Estimates, from a fitted model

# ML-estimated c lattice parameter [nm]; ML-estimated room-temperature thermal conductivity [W/(m K)]; ML-estimated modulus of rigidity [GPa]
Nd2BiSb (#129) | 1.02 9 32.9
BaLaMn2O6 (#123) | 0.94 11 84
R-3m K2PbSe2O8 | 2.11 1.1 20.1
KNi4SbO7 (#186) | 1.19 4.0 54
Mn3Bi (#82) | 0.55 4.6 32.6
ZrC5Sn4 (#87) | 0.93 16 61
LaGaSi (#109) | 1.56 3.1 54
NaSi5 (#113) | 0.65 12 38.9
P-3m1 Rh0.76Ir0.24Te1.63 | 0.85 11 33.0
BaMg2FeF8 (#164) | 1.05 1.9 34.2
CaCo3Nb2O9 (#165) | 1.26 2.3 66
TbCdPO (#166) | 2.54 3.2 51
P4/mmm CaPrCo2O6 | 0.86 5.0 81
P-3m1 Mg(ZnP)2 | 0.61 3.5 41.3
P-62c HfSiNi | 0.52 7.0 105
YbAl (#141) | 0.82 19 32.8
LaFeCu4 (#191) | 0.400 14 32.3
R-3 TlCuF6 | 1.35 1.8 18.1
CsCeTeS (#166) | 2.56 0.9 16.1
PrGa3Bi4O12 (#155) | 1.09 1.3 36.4
RbNiF6 (#148) | 0.89 1.6 12.4
P4/nmm NdTeCl | 0.80 1.4 30.0
I4/mmm Ge2Ir2Y | 1.10 19 63
Ni1.9Rh0.1P (#189) | 0.393 13 55
HoAg0.99Cu0.01As2 (#129) | 0.96 16 40.3
CoPbF6 (#148) | 1.42 2.0 21.2
AgH (#186) | 0.449 3.2 18.5
LiMoCl6 (#146) | 1.69 1.3 8.1
P31c YBaCo2.95Fe1.05O7 | 0.92 2.6 45.8
C2H3Se (#148) | 0.68 3.5 4.37
KLi2 (#194) | 1.14 41 2.71
CdCo3 (#194) | 0.59 29 46.3